Estimated by a model fitted to DFT

Task: estimate the estimated r²SCAN+rVV10 result for cubic niobium(110) deposited on cubic zirconium nitride (100).
Answer: work of separation 3.09 J/m²

Task: estimate the estimated r²SCAN+rVV10 result for tetragonal niobium phosphide (001) deposited on trigonal silica(01-11) (remark: this method failed a lab check: work of separation).
Answer: work of separation 2.99 J/m²